Approximate values from a learned model.

[ML-r2SCAN+U] K2UBr5 [Pnma]: hole mass = 29.5 m_e